Estimated by a model fitted to DFT

Formula; Method; Work of separation [J/m²]
fcc copper (111)/hexagonal niobium diboride (112̄0) interface; ML-predicted r²SCAN+rVV10; 3.42
fcc cobalt (110)/tetragonal pentamolybdenum trisilicide (110) interface; ML-predicted r²SCAN+rVV10; 4.95
orthorhombic magnesium orthosilicate (101)/rhombohedral copper indium oxide (112̄0) interface; ML-predicted r²SCAN+rVV10; 2.04
P-62m TaN(10-10) on Pm-3m Ba3SnO(111); ML-predicted r²SCAN+rVV10; 2.29